Estimates for ideal, clean interfaces

Compound	Functional	Remark	Result
LaPb$_3$(111) (Pm-3m)/Ag$_3$Sn(100) (Pmmn) interface	ML-estimated r²SCAN+rVV10	-	ideal work of separation (W$_{sep}$) 1.42 J/m2
HfSe$_3$(001) (P2$_1$/m)/Sc$_2$S$_3$(001) (Fddd) interface	ML-estimated r²SCAN+rVV10	-	ideal work of separation (W$_{sep}$) 0.48 J/m2
YB$_4$(001) (P4/mbm)/CoGa(110) (Pm-3m) interface	ML-estimated r²SCAN+rVV10	-	ideal work of separation (W$_{sep}$) 2.61 J/m2
Ce(001) coating on TiSi-terminated Ti$_5$Si$_3$(0001)	ML-estimated r²SCAN+rVV10	this method has passed no lab check, and failed one on pairs that react	separation work 2.75 J/m2
NbSi$_2$(0001) (P6$_2$22)/Ti$_3$AlN(100) (Pm-3m) interface	ML-estimated r²SCAN+rVV10	-	ideal work of separation (W$_{sep}$) 3.58 J/m2
Pm-3m YbIn(110) on Pnnm Zr2Se(100)	ML-estimated r²SCAN+rVV10	-	ideal work of separation (W$_{sep}$) 1.81 J/m2
W(110) (Im-3m)/Er(10-11) (P6$_3$/mmc) interface	ML-estimated r²SCAN+rVV10	-	ideal work of separation (W$_{sep}$) 3.63 J/m2
KErS$_2$(10-14) (R-3m)/GaSb(110) (F-43m) interface	ML-estimated r²SCAN+rVV10	-	ideal work of separation (W$_{sep}$) 0.43 J/m2
Ru$_2$B$_3$(10-12) (P6$_3$/mmc)/MnPd(110) (P4/mmm) interface	ML-estimated r²SCAN+rVV10	-	ideal work of separation (W$_{sep}$) 3.69 J/m2
CoSi$_2$(111) (Fm-3m)/PrHg(111) (Pm-3m) interface	ML-estimated r²SCAN+rVV10	-	ideal work of separation (W$_{sep}$) 2.55 J/m2
SrTl(111) (Pm-3m)/MoC(11-20) (P-6m2) interface	ML-estimated r²SCAN+rVV10	-	ideal work of separation (W$_{sep}$) 2.27 J/m2
Sm$_2$O$_2$S(0001) (P-3m1)/OsP$_2$(010) (Pnnm) interface	ML-estimated r²SCAN+rVV10	-	ideal work of separation (W$_{sep}$) 1.08 J/m2